Estimated by a model fitted to DFT

ML-predicted r²SCAN+rVV10 gives Al₃Sc (111) on a B-ended ZrB₂ (0001) substrate (remark: this method has passed no lab check, and failed one on pairs that react) a work of separation of 3.9 J/m^2.
ML-predicted r²SCAN+rVV10 predicts that NbGa₃ (101) deposited on Ca₂Al₂O₅ (010) (remark: this method failed a lab check: work of separation) has a work of separation of 1.4 J/m^2.
ML-predicted r²SCAN+rVV10 gives ZrTe₂ (0001) deposited on Nb₃B₂ (100) a work of separation of 1.7 J/m^2.
ML-predicted r²SCAN+rVV10 gives PrPt₂ (110) deposited on WB₂ (0001) a work of separation of 4 J/m^2.
ML-predicted r²SCAN+rVV10 gives Fm-3m TaC(100) on R-3m GeSb2Te4(0001) (remark: this method failed a lab check: work of separation) a work of separation of 0.7 J/m^2.
ML-predicted r²SCAN+rVV10 predicts that C2/c Ta6S(100) on P63/mmc Ti(0001) has a work of separation of 4.1 J/m^2.
ML-predicted r²SCAN+rVV10 predicts that Pb (111) deposited on TiNiSn (100) (remark: this method failed a lab check: work of separation) has a work of separation of 1.7 J/m^2.
ML-predicted r²SCAN+rVV10 gives CdZnTe₂ (001) [zincblende (100)] deposited on Bi₂OS₂ (001) a work of separation of 0.3 J/m^2.
ML-predicted r²SCAN+rVV10 gives I41/amd Mo2N(001) on P42/mnm RuIn3(001) (remark: this method failed a lab check: work of separation) a work of separation of 2.2 J/m^2.
ML-predicted r²SCAN+rVV10 gives Ti₅Si₃ (101̄0) deposited on tetragonal ZrO₂ (100) (remark: this method failed a lab check: work of separation) a work of separation of 2.9 J/m^2.
ML-predicted r²SCAN+rVV10 predicts that TaNi₃ (001) deposited on Y₆WO₁₂ (101̄1) (remark: this method failed a lab check: work of separation) has a work of separation of 2.1 J/m^2.
ML-predicted r²SCAN+rVV10 predicts that CuAl₂ (101) deposited on Ba₃As₂O₈ (011̄2) (remark: this method failed a lab check: work of separation) has a work of separation of 1.1 J/m^2.
ML-predicted r²SCAN+rVV10 predicts that Pt (001) on a Sc-ended ScB₂ (112̄1) substrate (remark: this method has passed no lab check, and failed one on pairs that react) has a work of separation of 4.5 J/m^2.
ML-predicted r²SCAN+rVV10 gives Fm-3m NbC(100) on R-3m LaCuO2(01-12) (remark: this method failed a lab check: work of separation) a work of separation of 1.2 J/m^2.
ML-predicted r²SCAN+rVV10 predicts that P4/mbm V3B2(201) on Fm-3m AgBr(100) (remark: this method failed a lab check: work of separation) has a work of separation of 1.7 J/m^2.
ML-predicted r²SCAN+rVV10 predicts that Fe (100) deposited on NiB (010) has a work of separation of 4.9 J/m^2.